Surrogate-model predictions

4H-SiC, aluminum substitutional on silicon complexed with an indium substitutional on silicon by ML-HSE06 hybrid DFT -> binding energy (positive if they attract) (Al_Si(-1) + In_Si(-1) → Al_Si–In_Si(-2)) -0.49 eV